Approximate values from a learned model for known or invented materials (not calculations)

Compound & Space group & Case & Functional & Surface energy [J/m2] \\
\hline
Zr$_5$InS$_3$ & P6$_3$/mcm, #193 & (10$\bar{1}$0) surface plane & ML-r2SCAN & 1.2 \\
KCuSe2 & Cccm & (331) surface & ML-r2SCAN & 0.2 \\
Ti3V10O16 & R-3m & (01-15) surface & ML-r2SCAN & 1.6 \\
Sr3WN4 & Pbca & (111) surface & ML-r2SCAN & 0.9 \\
ScRuSn$_4$ & I4/mcm, #140 & (1 1 2) surface plane & ML-r2SCAN & 0.8 \\
ZnCu$_3$Au$_3$ & P4/m, #83 & (2 1 0) surface plane & ML-r2SCAN & 1.2 \\
Tl$_2$Ca$_2$Te$_3$ & R$\bar{3}$m, #166 & (10$\bar{1}$4) surface plane & ML-r2SCAN & 0.3 \\
ScAl$_3$B$_2$ & P6/mmm, #191 & (0001) surface plane & ML-r2SCAN & 1.3 \\
ThPd$_4$Pt$_8$ & I4/mmm, #139 & (1 1 2) surface plane & ML-r2SCAN & 1.6 \\
Sr2Mg3O5 & Pmmn & (012) surface & ML-r2SCAN & 1.1 \\
ordered K$_{1.5}$Na$_{0.5}$SO$_4$ & P$\bar{3}$m1, #164 & (0001) surface plane & ML-r2SCAN & 0.4 \\
Y$_{14}$Ti$_{12}$S$_{45}$ & P312, #149 & (2$\bar{1}$$\bar{1}$2) surface plane & ML-r2SCAN & 0.5 \\